Estimates for ideal, clean interfaces

I4/mcm Mo5Si3(110) on P-4m2 Si3Ge(112) [diamond structure (110)] / ML-predicted r2SCAN+rVV10 (remark: this method failed a lab check: work of separation) / work of separation 3.2 J m-2
magnesium(0001) (P6_3/mmc)/copper gallium oxide (01-12) (R-3m) interface / ML-predicted r2SCAN+rVV10 (remark: this method failed a lab check: work of separation) / work of separation 0.9 J m-2
C2/m TaAs2(20-1) on Pnma TiB(001) / ML-predicted r2SCAN+rVV10 / work of separation 3.1 J m-2
dicobalt silicide (001) (Pnma)/cobalt aluminide (110) (Pm-3m) interface / ML-predicted r2SCAN+rVV10 / work of separation 3.7 J m-2
iron diarsenide (010) (Pnnm)/barium antimonate (10-11) (P-31m) interface / ML-predicted r2SCAN+rVV10 / work of separation 1 J m-2
copper(100) (Fm-3m)/Hf3Si2(111) (P4/mbm) interface / ML-predicted r2SCAN+rVV10 / work of separation 3.3 J m-2
R-3m KNdS2(0001) on I4122 CdAs2(100) / ML-predicted r2SCAN+rVV10 / work of separation 0.7 J m-2
CuAl(001) (C2/m)/LaRh(010) (Cmcm) interface / ML-predicted r2SCAN+rVV10 / work of separation 2.6 J m-2
barium fluoride (110) (Fm-3m)/zirconia(100) (P4_2/nmc) interface / ML-predicted r2SCAN+rVV10 / work of separation 1 J m-2
Fm-3m MnS(100) on I41/amd CaCrO4(101) / ML-predicted r2SCAN+rVV10 / work of separation 0.8 J m-2
Pnma CuSbS2(001) on P6/mmm Li3N(11-20) / ML-predicted r2SCAN+rVV10 / work of separation 1.5 J m-2
TaIr3(100) (Pm-3m)/Sr4As2O(001) (I4/mmm) interface / ML-predicted r2SCAN+rVV10 (remark: this method failed a lab check: work of separation) / work of separation 1.9 J m-2